# Surrogate-model predictions for known or invented materials (not calculations)

[ML-r2SCAN+rVV10 with HSE06 band edges] P6/mmm TaB2(10-11) on Pnma YF3(101) (remark: this method failed a lab check): Schottky barrier to the conduction band = 3.4 eV
[ML-r2SCAN+rVV10 with HSE06 band edges] hexagonal SrAg5(10-10)/cubic RbF(100) (remark: this method failed a lab check): Schottky barrier to the conduction band = 1.5 eV
[ML-r2SCAN+rVV10 with HSE06 band edges] tetragonal Pt2Si(112)/cubic Lu2O3(110) (remark: this method failed a lab check): Schottky barrier to the conduction band = 2.8 eV
[ML-r2SCAN+rVV10 with HSE06 band edges] hexagonal MoP(10-11)/hexagonal BaAgP(11-20), coincidence cell 2 (remark: this method failed a lab check): Schottky barrier to the conduction band = 0.3 eV
[ML-r2SCAN+rVV10 with HSE06 band edges] hexagonal V2AlC(10-10)/cubic CaO(100) (remark: this method failed a lab check): Schottky barrier to the conduction band = 2.0 eV
[ML-r2SCAN+rVV10 with HSE06 band edges] cubic HfW2(110)/rhombohedral RbLuSe2(10-14) (remark: this method failed a lab check): Schottky barrier to the conduction band = 0.6 eV
[ML-r2SCAN+rVV10 with HSE06 band edges] cubic ScAs(100)/trigonal BaMg2Sb2(10-11) (remark: this method failed a lab check): Schottky barrier to the conduction band = 0.9 eV
[ML-r2SCAN+rVV10 with HSE06 band edges] tetragonal Fe2B(101)/Y2Se3(001) (Fddd) (remark: this method failed a lab check): Schottky barrier to the conduction band = 0.4 eV